# Approximate values from a learned model (not first-principles results)

ML-r²SCAN run on Ca2Ta2O7 [Cmc21], V_O^{×}, O-rich chemical potentials finished: energy of formation = 6.5 eV
ML-r²SCAN run on PbCd2TiO6 [P21/c], V_O^{×}, O-rich chemical potentials finished: energy of formation = 1.8 eV
ML-r²SCAN run on KHoW2O8 [C2/c], V_O^{×}, O-rich chemical potentials finished: energy of formation = 5.4 eV
ML-r²SCAN run on NiSiP [P4/nmm], neutral Si vacancy, Si-rich finished: energy of formation = 0.7 eV